README: all listed values are machine-learned estimates of what the stated method would give and should not be cited as calculations or measurements. Some random noise has been added.

The interfacial dopant segregation energy that surrogate r2SCAN assigns to S occupying one Si site at the Si(001) face beneath a layer of amorphous Sc0.9Al0.1O1.5 (remark: an idealized interface; a learned potential made the glass) is -1.55 eV.
Next is the first-neighbour pair formed by one Ni atom in an interstitial position and the V_Al defect in zinc-blende AlAs (remark: all defects neutral), where surrogate HSE06 puts the pairwise binding energy at 4.1 eV.
For the Sb-on-Si substitution at the plane of contact between amorphous Ta0.7La0.3O2.2 and Si(001) (remark: an idealized interface; a learned potential made the glass), we find the surrogate r2SCAN segregation energy (best interface site versus semiconductor bulk, negative values favour pile-up) to be -0.3 eV.
With the surrogate r2SCAN functional, the relaxed work of separation (impurity left on the energetically preferred surface) for Ni(001) on O-ended PtCoO2(0001) (delafossite structure) with 1.4e15 atoms/cm² of F trapped beneath the film (remark: not checked against measurements) works out to 0.1 J/m².
Going by surrogate r2SCAN, the work of separation (relaxed separated slabs minus the joined interface, per unit area, with the impurity on its preferred side) for the Au(111)/CuAl2-type Ta2Si(112) stack with O at an areal density of 6.9 nm^-2 between the layers (remark: not checked against measurements) should be 0.8 J/m2.
We consider the TiN(001)/Zr-ended SrZrO3(010) (orthorhombic perovskite structure) boundary decorated with 1.1e15 N atoms per square centimetre (remark: not checked against measurements), for which the surrogate r2SCAN relaxed work of adhesion is about 0.02 J/m2.
The surrogate r2SCAN+rVV10 functional places the separation energy per unit area (after relaxation, impurity kept on the side that minimizes the energy) for Li(110) on TaN-ended Ta2N(-12-11) (ε-Fe2N structure) with an amount of F equivalent to 1/3 ML trapped beneath the film (remark: this method has passed no lab check, and failed one on pairs that react) at about 1.86 J/m2.
Surrogate HSE06 | Br substituting for Si next to Fe at a site normally held by Ge in SiGe (F-43m) | binding energy (drop in energy from two distant neutral defects to one neutral pair) | 1.8 eV
As for one In atom in place of a host W atom and an extra Cu atom between lattice sites on neighbouring sites in WSe2 (P63/mmc), the complex binding energy (sum of the two neutral formation energies minus that of the neutral pair) with surrogate HSE06 comes out at about 1.5 eV.
In the surrogate HSE06 description of the Pd_Be substitutional defect with the V_O defect as its nearest neighbour in wurtzite BeO (remark: all defects neutral), the defect-defect binding energy is 4.0 eV.
The surrogate r2SCAN prediction for the dopant segregation energy (positive if the dopant prefers the semiconductor interior to every interface site) of the Mn_i defect at the buried interface of Pb-covered SiGe(110) (remark: an idealized interface) is -1.2 eV.
If surrogate HSE06 is used for a defect pair in fluorite CaF2 with one Ru atom in an interstitial position next to Na on the Ca sublattice, the resulting binding energy (cost of moving the two defects far apart, all species neutral) is 7.9 eV.
The incremental interstitial binding energy for one C atom in an interstitial position held at a dopant-vacancy complex of composition Zn2V in silicon (remark: all defects neutral), according to surrogate HSE06, is 4.65 eV.
The surrogate HSE06 data give the overall cluster binding energy (all species neutral, positive when more stable than the fully separated parts) for the vacancy-dopant cluster Bi2BV in Ge as 3.5 eV.
Q: What is the surrogate r2SCAN+rVV10 work of adhesion (energy per area to part the interface into relaxed surfaces, leaving the impurity where the energy is lower) for a film of Pd(111) on A-type sesquioxide-type La2O3(0001) with 3.7e14 atoms/cm² of Mg at the interface (remark: this method failed a lab check: a work of adhesion's change between two substrates)? A: 1.33 J/m2.
Result for the first-neighbour pair formed by a single Cd atom replacing B and a single N interstitial in BN (P63/mmc), surrogate HSE06 level, association energy (energy released on pairing, with all species neutral): 1.43 eV.
